formula & symmetry & system & functional & formation energy of a close antisite pair [eV] \\
\hline
BaRhSe & P63/mmc & Ba and Rh on each other's sites, charge: 0 & ML-DFT (r2SCAN) & 4.65 \\
C14At13N5OCo & P-1 & N and O on each other's sites, charge: 0 & ML-r2SCAN+rVV10 & 1.02 \\
HoScSi & I4/mmm & Ho and Sc on each other's sites, charge: 0 & ML-DFT (r2SCAN) & 0.66 \\
La1 Mo1 O1 S1 & #129 & molybdenum–lanthanum anti-site defect pair, charge: 0 & ML-DFT (r2SCAN) & 5.63 \\
FeMg2 & P63/mmc & Fe and Mg on each other's sites, charge: 0 & ML-DFT (r2SCAN) & 0.76 \\
Ge3 Sb1 Te2 & #156 & germanium–tellurium anti-site defect pair, charge: 0 & ML-r2SCAN+rVV10 & 0.41 \\
Zn2HgSnSe4 & I-42m & Zn and Hg on each other's sites, charge: 0 & ML-DFT (r2SCAN) & -0.14 \\
Br4 F2 K2 Ti1 & #12 & potassium–titanium anti-site defect pair, charge: 0 & ML-DFT (r2SCAN) & 2.99 \\
ordered Sn$_{0.75}$Ge$_{0.25}$ & #51 & germanium–tin anti-site defect pair, charge: 0 & ML-DFT (r2SCAN) & -0.09 \\
Cs1 Sb2 Si2 & #12 & antimony–silicon anti-site defect pair, charge: 0 & ML-r2SCAN+rVV10 & 0.77 \\
Ga2AlN3 & Cmc21 & Al and Ga on each other's sites, charge: 0 & ML-DFT (r2SCAN) & 0.04 \\
P4 Sb3 Sc1 & #215 & scandium–antimony anti-site defect pair, charge: 0 & ML-DFT (r2SCAN) & 0.90 \\
Ge2 Mg1 Nd2 & #127 & magnesium–germanium anti-site defect pair, charge: 0 & ML-DFT (r2SCAN) & 1.95 \\
Ge2 O6 W1 & #15 & germanium–tungsten anti-site defect pair, charge: 0 & ML-r2SCAN+U & 1.81 \\
Ta3 Zn1 & #223 & zinc–tantalum anti-site defect pair, charge: 0 & ML-DFT (r2SCAN) & 0.36 \\
Be1 O3 Ti1 & #87 & beryllium–titanium anti-site defect pair, charge: 0 & ML-DFT (r2SCAN) & 1.38 \\
K3 Mn1 O3 Se1 & #2 & selenium–potassium anti-site defect pair, charge: 0 & ML-DFT (r2SCAN) & 3.36 \\
ordered In$_{0.25}$Al$_{0.75}$N & #8 & aluminum–indium anti-site defect pair, charge: 0 & ML-DFT (r2SCAN) & -0.75 \\
B36 Sc17 Te1 & #166 & scandium–boron anti-site defect pair, charge: 0 & ML-DFT (r2SCAN) & 6.31 \\
Cu3 Nb1 S4 & #215 & copper–niobium anti-site defect pair, charge: 0 & ML-DFT (r2SCAN) & 3.25 \\
Br1 Ga1 O3 Sr2 & #129 & strontium–gallium anti-site defect pair, charge: 0 & ML-DFT (r2SCAN) & 4.24 \\
VMn5 & P4/mmm & Mn and V on each other's sites, charge: 0 & ML-DFT (r2SCAN) & 0.09 \\
TiCrP & Pnma & Cr and Ti on each other's sites, charge: 0 & ML-DFT (r2SCAN) & 1.80 \\
ordered GaSb$_{0.0625}$As$_{0.875}$P$_{0.0625}$ & #8 & arsenic–gallium anti-site defect pair, charge: 0 & ML-DFT (r2SCAN) & 2.87 \\